{"formula": "Cs2Gd2Se3S", "sg": "P3m1", "case": "(11-20) surface", "xc": "ML-r²SCAN+rVV10", "specific surface energy [J m⁻²]": 0.63}
{"formula": "Hf3InIr3F5", "sg": "Immm", "xc": "ML-r²SCAN", "bare plasma frequency ω_pl [eV]": 3.45}
{"formula": "Ce3Os", "sg": "#62", "xc": "ML-r²SCAN", "K_0 [GPa]": 49.8}
{"formula": "C30H22N2S6", "sg": "#2", "xc": "ML-r²SCAN+rVV10", "heat of formation [eV/atom]": 0.07}
{"formula": "amorphous Zr0.62Na0.19Ga0.19O1.323N0.198", "xc": "ML-r²SCAN with HSE06's shift", "remark": "a learned potential made the glass; this method failed a lab check", "estimated optical band gap (Tauc) [eV]": 4.02}
{"formula": "Ca2ZrO4", "sg": "#189", "xc": "ML-HSE", "estimated band gap [eV]": 4.56}
{"formula": "CuMgGe3N5", "sg": "#4", "xc": "ML-r²SCAN+rVV10", "hole effective mass [m₀]": 2.85}
{"formula": "In3AlP4", "sg": "P-43m", "xc": "ML-r²SCAN+rVV10", "average linear thermal expansion coefficient at room temperature [ppm/K]": 4.4}
{"formula": "BaVAsO2F8", "sg": "#2", "xc": "ML-r²SCAN+rVV10", "conduction-band effective mass [m₀]": 30}
{"formula": "BaZn2In2", "sg": "#139", "xc": "ML-r²SCAN", "estimated band gap [eV]": 0.00}
{"formula": "interface of β-Ga2O3 with β-(Al0.625Ga0.375)2O3, strained to β-Ga2O3 (001)", "xc": "an ML model of a dielectric-dependent hybrid + SOC", "remark": "this method failed a lab check", "CBO (β-Al1.25Ga0.75O3 − β-Ga2O3) [eV]": 1.09}
{"formula": "V2Zn4CrInB2As2", "sg": "#109", "xc": "ML-r²SCAN", "estimated band gap [eV]": 0.00}
{"formula": "amorphous As36Sb16Se48", "xc": "ML-r²SCAN+D3", "remark": "a learned potential made the glass", "estimated gap without tail states [eV]": 1.52}
{"formula": "SrAg2F4", "sg": "#65", "xc": "ML-r²SCAN", "conduction-band effective mass [m₀]": 0.55}
{"formula": "amorphous Ge39Ga11Se24Te26", "xc": "an ML model of a learned potential", "volumetric mass density [g/cm³]": 5.04}
{"formula": "R-3m KTbS2(10-14) on P4/nmm SnO(001)", "xc": "ML-r²SCAN+rVV10 with HSE06 band edges", "remark": "4f levels left out", "VBO (KTbS2 − SnO) [eV]": -1.12}
{"formula": "PrHoGa4Ni6", "sg": "P-31m", "xc": "ML-r²SCAN", "shear modulus μ [GPa]": 52}
{"formula": "SmRh(110) (Pm-3m)/YScO3(001) (Pnma), coincidence cell 3", "xc": "ML-r²SCAN+rVV10", "remark": "this method failed a lab check", "work of separation [J m⁻²]": 1.97}
{"formula": "amorphous Ge30S46Se24", "xc": "ML-r²SCAN with HSE06's shift", "remark": "a learned potential made the glass; this method failed a lab check", "estimated optical band gap (Tauc) [eV]": 2.06}
{"formula": "RhTiSbS6", "sg": "#149", "xc": "ML-r²SCAN", "direction-averaged phonon thermal conductivity of the isotopically pure crystal at room temperature from the Boltzmann transport equation with r2SCAN [W m⁻¹ K⁻¹]": 10.1}
{"formula": "BL NbSnTe3", "xc": "ML-r²SCAN+rVV10", "remark": "this method failed a lab check", "work of separation [J m⁻²]": 0.330}
{"formula": "amorphous 59SrO-27SiO2-14TiO2 (mol%)", "xc": "ML-r²SCAN+rVV10", "remark": "a learned potential made the glass", "E-modulus [GPa]": 63}
{"formula": "Sr2Y9AlTl4Ga2", "sg": "#8", "case": "(22-1) surface plane", "xc": "ML-RPBE", "RPBE ΔE_ads(*N) [eV]": -2.15}
{"formula": "Rb4Ce3Ga16BiS32", "sg": "#160", "xc": "ML-r²SCAN+rVV10", "conduction-band effective mass [m₀]": 2.22}
{"formula": "V8SiGeTe16", "sg": "#31", "xc": "ML-HSEsol", "estimated band gap [eV]": 0.27}
{"formula": "Sr2Zr3O8", "sg": "#12", "case": "(100) surface plane", "xc": "ML-r²SCAN", "specific surface energy [J m⁻²]": 0.80}
{"formula": "Cu3Au(111) on Ti2N(111) (anti-rutile structure)", "xc": "ML-r²SCAN+rVV10", "remark": "this method failed a lab check", "work of separation [J m⁻²]": 2.71}
{"formula": "Ru(0001)/1L GeS contact", "xc": "ML-r²SCAN+rVV10", "ideal work of separation (unrelaxed) [J m⁻²]": 2.50}
{"formula": "CaLa6O4(AsO4)4", "sg": "P-1", "xc": "ML-r²SCAN", "remark": "without LO-TO splitting", "highest Γ-point phonon frequency [1/cm]": 860}
{"formula": "PrNbO4(22-1) (C2/c)/CuInS2(101) (I-42d)", "xc": "ML-r²SCAN+rVV10", "remark": "this method failed a lab check", "work of separation [J m⁻²]": 0.98}
{"formula": "C12H24N2O6S2V", "sg": "#1", "xc": "ML-r²SCAN", "ε_elec from r2SCAN": 2.69}
{"formula": "MoO2(100) (P42/mnm)/MoS2(0001) (R3m)", "xc": "ML-r²SCAN+rVV10", "remark": "this method failed a lab check", "work of separation [J m⁻²]": 0.22}